At the ML-r2SCAN with HSE06 band edges level, tantalum at the titanium position (Ta(Ti)) in K2TiO3 [Cmcm] (in the growth limit that most favours this defect) (remark: further charges may be stable) shows a formation energy for EF in the middle of the band gap of -0.8 eV.
According to an ML model of the study of a defect (r2SCAN+rVV10, against HSE06's band edges), antimony at the vanadium position (Sb(V)) in V2S5 [C2/m] (remark: further charges may be stable) has a defect formation energy at mid-gap under the most favorable growth conditions of 1.1 eV.
At the ML-r2SCAN with HSE06 band edges level, phosphorus at the nitrogen position (P(N)) in BaSi7N10 [P1] (in the growth limit that most favours this defect) (remark: further charges may be stable) shows a formation energy for EF in the middle of the band gap of 2.0 eV.
According to ML-r2SCAN with HSE06 band edges, nitrogen at the sulfur position (N(S)) in Li3BS3 [Pnma] (in the growth limit that most favours this defect) (remark: further charges may be stable) has a formation energy for EF in the middle of the band gap of 3.1 eV.
According to ML-r2SCAN with HSE06 band edges, nitrogen at the oxygen position (N(O)) in Bi10Mo3O24 [C2] (in the growth limit that most favours this defect) (remark: further charges may be stable) has a formation energy for EF in the middle of the band gap of 2.5 eV.
According to an ML model of the study of a defect (r2SCAN, against HSE06's band edges), interstitial H in ZnCN2 [Cmc21] (remark: further charges may be stable) has a defect formation energy at mid-gap under the most favorable growth conditions of 1.6 eV.
At the ML-r2SCAN with HSE06 band edges level, Si on Cu's site in Cu2GeS3 [Cc] (in the growth that favours it most) (remark: further charges may be stable) shows a formation energy for EF in the middle of the band gap of 2.4 eV.
At the ML model of the study of a defect (r2SCAN, against HSE06's band edges) level, sodium at the magnesium position (Na(Mg)) in ordered Mg0.5Zn0.5O [P4/mmm] (remark: further charges may be stable) shows a defect formation energy at mid-gap under the most favorable growth conditions of 0.1 eV.
At the ML-r2SCAN with HSE06 band edges level, a vacancy on the selenium sublattice (V(Se)) in NaGa6SbP2Se15 [P2_1/c] (in the growth limit that most favours this defect) (remark: further charges may be stable) shows a formation energy for EF in the middle of the band gap of 1.2 eV.
According to an ML model of the study of a defect (r2SCAN, against HSE06's band edges), the hydrogen interstitial (H(i)) in CdSe [F-43m] (remark: further charges may be stable) has a defect formation energy at mid-gap under the most favorable growth conditions of 1.3 eV.
According to an ML model of the study of a defect (r2SCAN, against HSE06's band edges), interstitial N in Hf2GeSiO8 [I-4] (remark: further charges may be stable) has a defect formation energy at mid-gap under the most favorable growth conditions of 6.1 eV.
At the ML-r2SCAN with HSE06 band edges level, O on P's site in MoFe2P12 [Pbcn] (in the growth that favours it most) (remark: further charges may be stable) shows a formation energy for EF in the middle of the band gap of 2.0 eV.
According to ML-r2SCAN with HSE06 band edges, fluorine at the sulfur position (F(S)) in Rb2Ag4S3 [C2/m] (in the growth limit that most favours this defect) (remark: further charges may be stable) has a formation energy for EF in the middle of the band gap of 1.5 eV.
At the ML-r2SCAN with HSE06 band edges level, aluminum at the sulfur position (Al(S)) in Ag2HgSiS4 [Pmn2_1] (in the growth limit that most favours this defect) (remark: further charges may be stable) shows a formation energy for EF in the middle of the band gap of 3.4 eV.
According to ML-r2SCAN with HSE06 band edges, interstitial Y in YVO4 [Cmcm] (in the growth that favours it most) (remark: further charges may be stable) has a formation energy for EF in the middle of the band gap of -0.3 eV.
According to ML-r2SCAN with HSE06 band edges, a silicon self-interstitial (Si(i)) in Lu2SiO5 [Cmcm] (in the growth limit that most favours this defect) (remark: further charges may be stable) has a formation energy for EF in the middle of the band gap of 1.7 eV.